Estimates, from a fitted model

# ML-estimated thermal conductivity [W/(cm K)]
Li<sub>2</sub>ScFe<sub>4</sub>Ge<sub>2</sub>C<sub>12</sub>: 0.081
In<sub>0.186</sub>Fe<sub>0.744</sub>O: 0.0469
MgS<sub>2</sub>: 0.0464
CsTaS<sub>5</sub>: 0.0091
CsLi<sub>5</sub>S<sub>3</sub>: 0.0251
SrAg<sub>2</sub>SnSe<sub>4</sub>: 0.00494
Ce0.08Nd0.92Br3: 0.0060
Na3CeSb2: 0.0139
CeTi<sub>12</sub>Fe<sub>4</sub>: 0.0432
ScTa3O9: 0.0315
DyNiP: 0.147
ErNiAs: 0.054
HfYAgS<sub>4</sub> (Imma, #74): 0.0142
Nd<sub>6</sub>Tl<sub>6</sub>B<sub>2</sub>Pb<sub>6</sub>O<sub>27</sub>: 0.0104
BeSnP<sub>2</sub>: 0.193
Ca<sub>3</sub>InSnI<sub>3</sub>O<sub>10</sub>: 0.0114
Mo<sub>0.96</sub>W<sub>0.04</sub>Sb<sub>2</sub>: 0.063
Be<sub>0.04</sub>Hg<sub>0.96</sub>S<sub>2</sub>: 0.0107
Ba0.11Y2.89Fe5Se12: 0.0210
AgBiRe<sub>6</sub>O<sub>23</sub>: 0.0147
LiI0.96F0.04: 0.0097
SrPtO<sub>3</sub>: 0.054
O<sub>12</sub>Te<sub>3</sub>Tl<sub>2</sub>: 0.0458
Mo<sub>0.909</sub>C<sub>0.1</sub>B<sub>1.9</sub>: 0.56